| Compound | Symmetry | Theory | Result |
|---|---|---|---|
| CrMnIn | I4mm, no. 107 | ML-r2SCAN meta-GGA | free-carrier plasma energy without interband screening 4.04 eV |
| Rb2AuPO4 | P21/m, no. 11 | ML-r2SCAN with spin–orbit coupling | linear spin-splitting coefficient of the conduction band 0.0000 eV Å |